Sc2PdAg [P4/mmm, tetragonal], (201) surface by ML-r2SCAN => adsorption energy E_ads of O at the r2SCAN level -2.99 eV
ScTi2N3 [Cm, monoclinic], (010) surface by ML-r2SCAN => ΔE_OH* (r2SCAN) -1.46 eV
Cs2SrTe2 [Ibam, orthorhombic], (110) surface by an ML model of the study of adsorption in HSE06 (starting from r2SCAN's structures) => energy of adsorption of CO from the Heyd–Scuseria–Ernzerhof (HSE06) functional -0.08 eV
Se5Si2B [I4/mcm], (103) surface by an ML model of the study of adsorption in HSE06+D4 (starting from r2SCAN's structures) => adsorption energy ΔE_O calculated with HSE06+D4 0.55 eV
Ba2GaN [Cmcm, orthorhombic], (151) surface by an ML model of the study of adsorption in HSE06 (starting from r2SCAN+rVV10's structures) => energy of adsorption of CO from the Heyd–Scuseria–Ernzerhof (HSE06) functional -1.28 eV
NaSc3S5 [P2_1/m, monoclinic], (100) surface by an ML model of the study of adsorption in HSE06+D4 (starting from r2SCAN+rVV10's structures) => adsorption energy E_ads of CO calculated using HSE06 with the D4 dispersion correction -0.58 eV
Cr2PtC [P6_3/mmc, hexagonal], (10-10) surface by an ML model of the study of adsorption in HSE06 (starting from r2SCAN's structures) => E_ad of F using HSE06 -0.71 eV
barium aluminate [P2_1, monoclinic], (001) surface by ML-RPBE => energy of nitrogen adsorption with the revised Perdew–Burke–Ernzerhof (RPBE) functional 1.65 eV
HfTi2C2 [Immm, orthorhombic], (031) surface by ML-r2SCAN => adsorption energy E_ads of F at the r2SCAN level -2.69 eV
MnRu3O8 [Immm, orthorhombic], (010) surface by ML-r2SCAN => ΔE_CO* (r2SCAN) -1.28 eV
Cs3YTi6Cr3As [P6/mmm, hexagonal], (20-21) surface by ML-RPBE => energy of oxygen adsorption with the revised Perdew–Burke–Ernzerhof (RPBE) functional -2.62 eV
Ba2Co5Si4 [C2/m, monoclinic], (001) surface by ML-RPBE => energy of hydrogen adsorption with the revised Perdew–Burke–Ernzerhof (RPBE) functional -0.36 eV
Ca3Mg12Al2Au13 [C2/m], (101) surface by an ML model of the study of adsorption in HSE06+D4 (starting from r2SCAN's structures) => adsorption energy E_ads of COOH calculated using HSE06 with the D4 dispersion correction -1.80 eV
ScPd3Sn4 [Pm, monoclinic], (012) surface by an ML model of the study of adsorption in HSE06+D4 (starting from r2SCAN's structures) => adsorption energy ΔE_S calculated with HSE06+D4 -1.66 eV
CaNiZn [P-62m, hexagonal], (11-21) surface by ML-r2SCAN => adsorption energy E_ads of F at the r2SCAN level -2.47 eV
Ta3S4 [C2/m, monoclinic], (001) surface by ML-r2SCAN => adsorption energy E_ads of N at the r2SCAN level -1.19 eV